Properties predicted by machine learning for possibly hypothetical materials:

ML-r2SCAN with HSE06's shift run on amorphous 90.3HfO₂·7.2ZrO₂·2.6Ta₂O₅ (remark: a learned potential made the glass; this method failed a lab check) finished: predicted E_Tauc = 5.2 eV
ML-DFT-r2SCAN run on Pd-Au-Bi compound Pd₃Au₂Bi in P-3m1, no. 164, (11-20)-oriented surface finished: OH adsorption energy (r2SCAN) = 0.7 eV
ML-r2SCAN+U and HSE06 run on CaNiO₅Te in C2/c, no. 15 finished: εs = 11
ML-DFT-HSE06 run on SbScS3 in P21/m, Sb on Sc's site (remark: further charges may be stable) finished: (+/0) donor level above the valence band = 0.1 eV
ML-r2SCAN with HSE06's shift run on amorphous As7Sn5Mg88 (remark: a learned potential made the glass; this method failed a lab check) finished: predicted E_Tauc = 2.0 eV
ML-DFT-r2SCAN run on Pt₃Mo on top of a-SiO₂ (remark: a learned potential made the glass) finished: unrelaxed work of separation = 0.6 J/m2
ML-DFT-r2SCAN run on AgCa₃₁S₁₆Se₃₂ (010) surface in C2/m, no. 12 finished: surface formation energy = 0.5 J/m2
ML-DFT-HSE06 run on B₂O₆W in C2, no. 5 finished: εs = 8
ML-DFT-r2SCAN run on palladium in Fm-3m, no. 225, S as a dilute alloying solute finished: impurity solution energy relative to its pure element = 0.3 eV
ML-DFT-r2SCAN run on iron disulfide (100) surface in Pa-3, no. 205, from the bulk band edges finished: VBM depth below vacuum = 5.5 eV
ML-r2SCAN with HSE06's shift run on amorphous Ti₂₅Sb₂₄Se₅₁ (remark: a learned potential made the glass; this method failed a lab check) finished: predicted E_Tauc = 1.4 eV
ML-r2SCAN+rVV10 run on Nb₃Np₂₀S₉Ta₂Te₆ in I-4m2, no. 119 finished: Drude plasma frequency = 1.4 eV
ML-DFT-HSE06 run on ScGaO3 in C2/c finished: optical permittivity ε_opt = 3.6
ML-DFT-r2SCAN run on scandium bismuth oxide (ScBiO₃) in P4/nmm, no. 129 finished: ε_elec from r2SCAN = 5.7
ML-DFT-r2SCAN run on Mg4ScTa5N12 in Cc finished: bulk modulus = 206 GPa
ML-r2SCAN+rVV10 run on film of IrO₂(100) on LaTaO₄(100) (remark: this method failed a lab check) finished: work of interfacial separation = 1.4 J/m2
ML-DFT-r2SCAN run on Hf-Ta-Fe compound HfTa₃Fe₈ in R3m, no. 160, (12-32)-oriented surface finished: surface formation energy = 2.9 J/m2
ML-r2SCAN with HSE06 band edges run on V on GaN(000-1) (remark: this method failed a lab check) finished: n-SBH = 0.7 eV
ML-r2SCAN with HSE06 band edges run on Be₅Au on top of ZnO(10-10) (remark: this method failed a lab check) finished: n-SBH = -0.4 eV
ML-DFT-r2SCAN run on HfCuAl in Imma finished: modulus of rigidity (G) = 89 GPa
ML-r2SCAN+rVV10 run on amorphous Si₀.₄₇Al₀.₄₁Y₀.₁₂O₁.₄₁₇N₀.₂₁₂ (remark: a learned potential made the glass) finished: ρ = 3.1 g/cc
ML-HSE06+SOC run on In₀.₆₂₅Ga₀.₃₇₅P₀.₆₂₅Sb₀.₃₇₅/GaAsSb (Sb fraction 0.6875) heterostructure, pseudomorphic on In₀.₃₇₅Al₀.₆₂₅As(001) (remark: this method failed a lab check) finished: valence band offset (In₀.₆₂₅Ga₀.₃₇₅P₀.₆₂₅Sb₀.₃₇₅ relative to GaAs₀.₃₁₂₅Sb₀.₆₈₇₅) = -0.3 eV
ML-r2SCAN, quasi-harmonic to first order run on Ti-Ni-Ir compound TiNiIr₂ in P4/mmm, no. 123 finished: r2SCAN-calculated average linear thermal expansivity at room temperature = 8 ppm/K
ML-r2SCAN+rVV10 run on gold gallium silicide (Au₂GaSi₂) in P6₃/mmc, no. 194, (0001)-oriented surface finished: WF = 4.5 eV
ML-r2SCAN+rVV10 with HSE06 band edges run on cubic ZrO₂(110)/In₂O₃(100) heterostructure finished: valence band offset (ZrO₂ relative to In₂O₃) = 0.3 eV
ML-r2SCAN+rVV10 run on praseodymium iridium bromide (PrIrBr) in R-3m, no. 166 finished: bulk modulus = 42 GPa
ML-DFT-r2SCAN run on zirconium beryllium indium fluoride (ZrBeInF₇) in P4₁2₁2, no. 92 finished: valence-band hole effective mass = 4 m_0
ML-r2SCAN+rVV10 run on Cu3Au(111) on C-ended Ti3AlC(001) (antiperovskite structure) (remark: this method failed a lab check) finished: work of separation (WoS) = 3.0 J/m2
ML-DFT-r2SCAN run on C₂GeInNb₄ in P-6m2, no. 187 finished: Drude plasma frequency = 4.1 eV
ML-r2SCAN+rVV10 run on C₁₁H₁₁AgGe₂O₃S in P-1, no. 2 finished: bulk modulus = 13 GPa
ML-r2SCAN+rVV10 run on In5SnBi4 in P4/mmm, (001) surface finished: surface formation energy = 0.4 J/m2
ML-HSE06+SOC run on In0.125Ga0.875N/Al0.75Ga0.25N on In0.125Ga0.875N(0001) (remark: this method failed a lab check) finished: valence band offset (In₀.₁₂₅Ga₀.₈₇₅N relative to Al₀.₇₅Ga₀.₂₅N) = 0.4 eV